| crystal | space group | functional | remark | result |
|---|---|---|---|---|
| FeCo2GaC | P-4 | ML-r²SCAN | - | root-mean-square Fermi velocity 2.3 ×10⁵ m/s |
| Sc4CSe3 | Cmmm | ML-r²SCAN | - | absorption cross section per particle volume (C_abs/V) for a small sphere immersed in water, 400 to 700 nm 11 μm²/μm³ |
| Fe(110) coating on Zr-terminated CaZrO3(010) | - | ML-r²SCAN+rVV10 | this method failed a lab check | Young's contact angle 112 deg |
| KTeOF3 | P4_2/n | ML-r²SCAN | - | ∂E_g/∂p -37 meV/GPa |
| Pt4Zn2InSn | P4/mmm | ML-r²SCAN | - | universal anisotropy index A^U 1.2 |
| Hf3Zn2Cu5Si2Se | P4/mmm | ML-r²SCAN | - | second-order elastic constant C66 72 GPa |
| CuGe3 | Cmcm | ML-r²SCAN | - | mass density 6.3 g/cc |
| MnNi6GeRh2 | Aem2 | ML-r²SCAN | - | second-order elastic constant C13 149 GPa |